formula, symmetry, case, method, remark, acceptor ionization energy (0/-1) [eV]
ordered In0.25Ga0.75P, "P-43m, #215", substitutional magnesium impurity at the indium site, ML-HSE06, further charges may be stable, 0.06
Pt2PdMgO6, "Cmmm, #65", substitutional nitrogen impurity at the oxygen site, ML-HSE06, further charges may be stable, 1.03
CdHoLiP2, "P2/m, #10", missing phosphorus atom, ML-r2SCAN with HSE06 band edges, further charges may be stable; 4f levels left out, 1.16
GaInMg3O6, "R3m, #160", substitutional lithium impurity at the magnesium site, ML-DD-RSH-CAM, further charges may be stable, 2.42
GaP, "F-43m, #216", substitutional nickel impurity at the gallium site, ML-r2SCAN with HSE06 band edges, further charges may be stable, 0.64
Mg2GeO4, "Pnma, #62", substitutional aluminum impurity at the germanium site, ML-r2SCAN with HSE06 band edges, further charges may be stable, 2.00
BaS2, "C2/c, #15", substitutional nitrogen impurity at the sulfur site, ML-HSE06, further charges may be stable, 1.94
AuCl, "I4_1/amd, #141", substitutional selenium impurity at the chlorine site, ML-r2SCAN+rVV10 with HSE06 band edges, further charges may be stable, 1.08
Ga2SiS, I-42d, Fe on Ga's site, ML-r2SCAN with HSE06 band edges, further charges may be stable, 1.15
Sr5BAsN5, P21212, Sr vacancy, ML-HSE06, further charges may be stable, 0.34
ZnCu2GeS4, "I-4, #82", substitutional fluorine impurity at the sulfur site, ML-r2SCAN with HSE06 band edges, further charges may be stable, 1.13
AuAgK2S2, "C2/m, #12", silver-on-gold antisite defect, ML-r2SCAN+rVV10 with HSE06 band edges, further charges may be stable, 2.46
Ru2Ge3, "Pbcn, #60", substitutional aluminum impurity at the germanium site, ML-r2SCAN with HSE06 band edges, further charges may be stable, 0.00
Cd3SiO5, "P4/nmm, #129", substitutional hydrogen impurity at the oxygen site, ML-HSE06, further charges may be stable, 2.86
In2GeS4, "Pnma, #62", substitutional nitrogen impurity at the sulfur site, ML-r2SCAN with HSE06 band edges, further charges may be stable, 0.30
WSe2, "P6_3/mmc, #194", substitutional niobium impurity at the tungsten site, ML-r2SCAN+rVV10 with HSE06 band edges, further charges may be stable, 0.11